Estimated by a model fitted to DFT

Task: estimate the surrogate r2SCAN+rVV10 result for a film of orthorhombic SrRuO3 (100) on monoclinic LaNbO4 (010) (remark: this method failed a lab check: work of separation).
Answer: work of separation W_sep 1.35 J m⁻²